formula; symmetry; functional; net moment [μB/atom]
orthorhombic As2TeS2; Pmn21; ML-r2SCAN meta-GGA; 0.000
tetragonal YPd5Si2 (yttrium palladium silicide); I4/mmm; ML-r2SCAN meta-GGA; 0.000
trigonal Mg2SF2; P-3m1; ML-r2SCAN meta-GGA; 0.000
tetragonal Fe23Sr8BrO32; I-4m2; ML-r2SCAN meta-GGA; 0.003